Neural-network predictions for possibly hypothetical materials:

Cu3AgIn4Se4S4 in P3m1 by ML-r2SCAN+rVV10 -> incompressibility 70 GPa
Ag2CeO3 in P21/m by ML-r2SCAN+rVV10 -> incompressibility 82 GPa
Y<sub>2</sub>V<sub>2</sub>Ga in Immm by ML-r²SCAN -> incompressibility 69 GPa
Ba<sub>2</sub>NiMo<sub>3</sub>S<sub>3</sub>O<sub>18</sub> in R3 by ML-r²SCAN -> incompressibility 62 GPa